Machine-learning estimates, not calculations

compound & method & remark & interfacial work of separation [J/m2] \\
\hline
orthorhombic palladium monogermanide (101) deposited on hexagonal zirconium(0001) & surrogate r2SCAN+rVV10 & - & 3.65 \\
cubic aluminum phosphide (100) deposited on cubic lead titanate (110) & surrogate r2SCAN+rVV10 & - & 1.36 \\
Pm-3m NdCd(100) on C2/c LiTa3O8(110) & surrogate r2SCAN+rVV10 & this method failed a lab check: work of separation & 1.88 \\
cubic rhodium(110) deposited on hexagonal zinc oxide (10-10) & surrogate r2SCAN+rVV10 & this method failed a lab check: work of separation & 1.94 \\